Estimates, from a fitted model

ML-estimated thermal expansion coefficient [ppm/K]:
Ni2SnO4 | 8.8
Ba3S5 | 14.7
TmB2Rh2 | 7.7
Zr2NS | 8.5
Li2ZrGeO5 | 10.3
FeVH4O6 | 11.4
Zn3Al2Ge6O18 | 2.5
Mg2GeSb4O10 | 10.3